Estimates, from a fitted model

# ML-estimated modulus of rigidity [GPa]; ML-estimated melting point [kelvins]; ML-estimated total thermal conductivity [W/(m K)]
Rh3Sn4: 56, 1424, 11.4
Fe0.596Mg2.384O4: 86, 1762, 6.3
Al1.74Fe0.18In0.25Mg0.08O4Zn0.74: 93, 1994, 6.4
Pm2S3: 38.9, 2032, 2.05
Si0.3Sn0.7: 29.2, 691, 7.0
Mn3N: 90, 1555, 12.3
SrLiN: 30.9, 1256, 3.42
ZnGa3Ru3: 82, 1400, 16.8
LaWO2.6N0.4: 85, 2085, 3.53
TaVCr2O8: 84, 2005, 4.55
Hf2N0.1In0.9C: 100, 2533, 34.5
AlH2: 15.8, 531, 13.2
ScMo2: 57, 2212, 36.2
Al0.3Ge0.7: 39.1, 753, 21.8
ScNbCo2Sb2: 79, 1676, 9.8
MnTlNi2: 30.4, 1245, 25.7
GaB2Fe2 (Cmmm): 99, 1481, 16.4
NiOs: 148, 2093, 66
Cu2Ga0.04Ge0.96Se3: 22.1, 982, 1.61
CuCdInS3: 21.8, 1282, 2.23
Ce0.1La0.9: 14.3, 1122, 8.4
NbAl2: 93, 1995, 25.7
Ce0.9Tb0.1O2: 81, 2703, 8.0
Al2Br9N5: 4.58, 332, 1.52
AlPW: 108, 1991, 14.1
CsBaCl3: 9.7, 1071, 0.85
Mn0.01Al0.99HO2: 123, 1406, 11.1
Sc2Cu2Te5: 21.3, 1270, 1.34
Nb2InP: 72, 1776, 19.3
CrAl12: 48.1, 1056, 27.5
V2C2Te (Cmc21, no. 36): 58, 1918, 15.3
Co2Ni10W: 97, 1527, 29.0